Estimates, from a fitted model

Columns: ML-estimated electron affinity [eV]; ML-estimated bulk modulus [GPa]; ML-estimated average volume per atom [Å³]; ML-estimated enthalpy of formation ΔH_f [eV/atom]; ML-estimated band gap [eV]
CCl3H5N2Sn = 3.41, 11.2, 15.35, -0.49, 3.42
NaRbCdBr4 = 2.53, 13.0, 34.3, -1.6, 4.11
CdCu(SeCN)4 = 3.45, 14.7, 21.4, 0.29, 2.72
Sr2SiTe2Se2 = 3.13, 34.3, 30.5, -1.4, 1.86
LiCa3ErS5 = 2.56, 58, 21.8, -2.3, 3.69
Dy3Bi2S7 = 4.01, 64, 22.9, -1.5, 1.22
Cu1.98Ag0.02O = 3.70, 113, 12.93, -0.59, 2.22
SnH5OCl3P2 = 2.96, 11.1, 17.58, -0.65, 3.92